{"compound": "UFe2SiC (112)", "space_group": "Cmcm, No. 63", "method": "an ML model of the study of adsorption in HSE06+D4 (starting from r2SCAN's structures)", "ΔE_H* (HSE06+D4) [eV]": -1.01}
{"compound": "Te impurity in Ti at T = 650 K", "method": "ML-r2SCAN", "grain boundary segregation free energy [eV]": -0.45}